Read every value below as a machine-learned estimate of what the stated method would give, not as a calculation or measurement. Some random noise has been added.

When a vacancy with two Bi on neighbouring lattice sites in silicon with the C interstitial attached is treated with ML-predicted HSE06, the interstitial binding energy (relative to the existing neutral cluster and a distant neutral interstitial, positive if bound) is 3.60 eV.
Checked the ML-predicted HSE06 neutral-pair binding energy for Ag on the Ge sublattice in the first coordination shell of H occupying one Ge site in SiGe (F-43m) and got 1.3 eV.
Note that the ML-predicted HSE06 incremental interstitial binding energy for an extra N atom between lattice sites added to a vacancy decorated with four In on adjacent substitutional sites in Si (remark: all defects neutral) is 1.8 eV.
Question: For Mn at an interstitial site immediately neighbouring interstitial Co in SiGe, ordered as zinc blende (the real alloy is random) (remark: all defects neutral), what is the pair binding energy in ML-predicted HSE06? Answer: 1.4 eV.
The ML-predicted HSE06 binding energy (drop in energy from two distant neutral defects to one neutral pair) for an extra Zr atom between lattice sites immediately neighbouring one F atom in an interstitial position in Ge is about 1.8 eV.
